Learned estimates of DFT results for materials that may not exist (not calculations).

Fe2W3O12 [Pbcn], Be on O's site / ML-r2SCAN with HSE06 band edges (remark: further charges may be stable) / acceptor ionization energy (0/-1) 3.56 eV
CaCuP [P6₃/mmc], interstitial H atom / ML-HSE06 hybrid DFT (remark: further charges may be stable) / acceptor ionization energy (0/-1) 0.00 eV
Y2As4O9 [P-1], O vacancy / ML-DD-RSH-CAM (remark: further charges may be stable) / acceptor ionization energy (0/-1) 4.60 eV
NaPtPaS3 [Cmcm], Yb on Na's site / ML-r2SCAN+rVV10 with HSE06 band edges (remark: further charges may be stable) / acceptor ionization energy (0/-1) 1.54 eV
C₅H₁₁NNiO₇S [P2₁], H vacancy / ML-r2SCAN with HSE06 band edges (remark: further charges may be stable) / acceptor ionization energy (0/-1) 3.21 eV
GaAl7O12 [R-3], Sb on Al's site / ML-HSE06 hybrid DFT (remark: further charges may be stable) / acceptor ionization energy (0/-1) 6.48 eV
Ca₆Sn₂NH [Fm-3m], N vacancy / ML-r2SCAN with HSE06 band edges (remark: further charges may be stable) / acceptor ionization energy (0/-1) 1.01 eV
MgF₂ [P4₂/mnm], S dopant on a F site / ML-HSE06 hybrid DFT (remark: further charges may be stable) / acceptor ionization energy (0/-1) 5.77 eV
GaAl₂N₃ [Cm], N antisite on the Ga site / ML-DD-RSH-CAM (remark: further charges may be stable) / acceptor ionization energy (0/-1) 3.24 eV
Ta₂Pt₃Se₈ [Pbam], N dopant on a Se site / ML-r2SCAN with HSE06 band edges (remark: further charges may be stable) / acceptor ionization energy (0/-1) 0.49 eV
Ag3LuF6 [P-31c], interstitial Lu / ML-r2SCAN with HSE06 band edges (remark: further charges may be stable) / acceptor ionization energy (0/-1) 3.36 eV
CoYO₃ [R-3], Co antisite on the Y site / ML-HSE06 hybrid DFT (remark: further charges may be stable) / acceptor ionization energy (0/-1) 1.47 eV